crystal & symmetry & functional & result \\
\hline
Ca2LaTaO6 & C2/m & ML-r²SCAN & average linear thermal expansion coefficient at 300 K 8.7 ppm/°C \\
Cr₅AlSb₂ & F4̄3m, No. 216 & ML-r²SCAN & average linear thermal expansion coefficient at 300 K 17.6 ppm/°C \\
CsSiAsTe & P4̄3m, No. 215 & ML-r2SCAN, quasi-harmonic to first order & direction-averaged linear expansion coefficient αL(300 K) computed with the r2SCAN functional 24.2 ppm/°C \\
LaTi4S8 & R-3m & ML-r2SCAN, quasi-harmonic to first order & direction-averaged linear expansion coefficient αL(300 K) computed with the r2SCAN functional 11.9 ppm/°C \\